Machine-learning estimates, not calculations

We ran estimated HSE on the Be_Mg–H_i complex in cubic MgO [Fm-3m] and found that its binding energy (positive if they attract) (Be_Mg(0) + H_i(+1) → Be_Mg–H_i(+1)) is 1.17 eV.

We ran ML-estimated HSE on the B_Al–Cl_O complex in alpha-Al2O3 and found that its binding energy (positive if they attract) (B_Al(-2) + Cl_O(+1) → B_Al–Cl_O(-1)) is 2.62 eV.